# Approximate values from a learned model for real and hypothetical materials (not first-principles results)

Calculations on C₁₈H₁₄S (No. 4) with ML-r2SCAN+rVV10 shifted to the HSE06 gap yield an Abbe value of 11.